Estimated by a model fitted to DFT

compound  case  functional  remark  result
sapphire (Al2O3)  C_O-Mn_Al associate  ML-estimated HSE  -  binding energy (positive if they attract) (C_O(+1) + Mn_Al(0) → C_O–Mn_Al(+1)) 2.03 eV
periclase (MgO)  C_i-Na_i associate  estimated HSE  shallow levels aren't counted  transition level above valence band (0/-1) 4.76 eV